Estimates for ideal, clean interfaces

ML-estimated r2SCAN+rVV10 predicts that Fd-3m LaPt2(111) on Cmcm CaAg(001) has a work per unit area to separate the interface into two free surfaces of 1.86 J/m².
ML-estimated r2SCAN+rVV10 gives trigonal hafnium ditelluride (0001)/rhombohedral Sr3P2O8(0001) (remark: this method failed a lab check: work of separation) a work per unit area to separate the interface into two free surfaces of 0.29 J/m².
ML-estimated r2SCAN+rVV10 predicts that tetragonal barium hydride iodide (001)/cubic scandium nitride (100) has a work per unit area to separate the interface into two free surfaces of 0.32 J/m².
ML-estimated r2SCAN+rVV10 predicts that hexagonal molybdenum mononitride (11-20)/rhombohedral B13C2(0001) has a work per unit area to separate the interface into two free surfaces of 4.37 J/m².
ML-estimated r2SCAN+rVV10 predicts that body-centered tetragonal indium(001)/rock-salt PaAs(100) has a work per unit area to separate the interface into two free surfaces of 1.12 J/m².
ML-estimated r2SCAN+rVV10 predicts that oP10-CrB4(001)/cubic ruthenium aluminide (111) has a work per unit area to separate the interface into two free surfaces of 4.41 J/m².
ML-estimated r2SCAN+rVV10 predicts that zircon-type tantalum borate (110)/hexagonal lead iodide (0001) [4H polytype] has a work per unit area to separate the interface into two free surfaces of 0.23 J/m².
ML-estimated r2SCAN+rVV10 gives hexagonal PtSb(10-11)/L21 Co2MnAl(110) a work per unit area to separate the interface into two free surfaces of 2.84 J/m².
ML-estimated r2SCAN+rVV10 gives trigonal magnesium bromide (0001)/rhombohedral indium fluoride (0001) a work per unit area to separate the interface into two free surfaces of 0.18 J/m².
ML-estimated r2SCAN+rVV10 predicts that hexagonal tungsten carbide (10-10)/tetragonal Ta3B2(100) has a work per unit area to separate the interface into two free surfaces of 5.34 J/m².
ML-estimated r2SCAN+rVV10 gives tetragonal zinc fluoride (100)/ε-ZnO2H2(001) a work per unit area to separate the interface into two free surfaces of 1.21 J/m².
ML-estimated r2SCAN+rVV10 predicts that Pt(001) on AlN(11−20) (wurtzite structure) (remark: this method failed its lab check) has a reversible work per unit area to separate the interface into two free surfaces of 2.77 J/m².
ML-estimated r2SCAN+rVV10 gives Fm-3m Ag(110) on R-3m RbSmS2(10-14) (remark: this method failed a lab check: work of separation) a work per unit area to separate the interface into two free surfaces of 0.97 J/m².
ML-estimated r2SCAN+rVV10 predicts that bcc vanadium(100)/cubic TaIr3(100) has a work per unit area to separate the interface into two free surfaces of 6.02 J/m².
ML-estimated r2SCAN+rVV10 predicts that cubic silicon(111)/hexagonal gallium(II) sulfide (0001) has a work per unit area to separate the interface into two free surfaces of 0.33 J/m².
ML-estimated r2SCAN+rVV10 gives barium(110) deposited on tantalum hemicarbide (0001) (remark: this method has passed no lab check, and failed one on pairs that react) a reversible work per unit area to separate the interface into two free surfaces of 1.88 J/m².
ML-estimated r2SCAN+rVV10 gives tetragonal TiAlN2(001) [rock salt (100)]/half-Heusler VFeSb(100) (remark: this method failed a lab check: work of separation) a work per unit area to separate the interface into two free surfaces of 3.12 J/m².
ML-estimated r2SCAN+rVV10 gives CrB-type tantalum monoboride (010)/tetragonal tin(IV) fluoride (001) (remark: this method failed a lab check: work of separation) a work per unit area to separate the interface into two free surfaces of 2.32 J/m².
ML-estimated r2SCAN+rVV10 gives cubic V3Sb(100)/tetragonal tantalum phosphide (001) a work per unit area to separate the interface into two free surfaces of 5.38 J/m².
ML-estimated r2SCAN+rVV10 predicts that R-3m SrSn2As2(0001) on Fm-3m GeTe(100) (remark: this method failed a lab check: work of separation) has a work per unit area to separate the interface into two free surfaces of 0.37 J/m².
ML-estimated r2SCAN+rVV10 gives P63/mmc Mg(10-10) on Pm-3m VIr3(111) a work per unit area to separate the interface into two free surfaces of 3.18 J/m².
ML-estimated r2SCAN+rVV10 gives C2/m TiO(201) on P213 CoSi(110) a work per unit area to separate the interface into two free surfaces of 2.49 J/m².
ML-estimated r2SCAN+rVV10 predicts that orthorhombic platinum silicide (100)/tetragonal niobium arsenide (103) has a work per unit area to separate the interface into two free surfaces of 1.94 J/m².
ML-estimated r2SCAN+rVV10 gives tetragonal Ti5Si4(001)/cubic Pd13Te3(100) a work per unit area to separate the interface into two free surfaces of 4.4 J/m².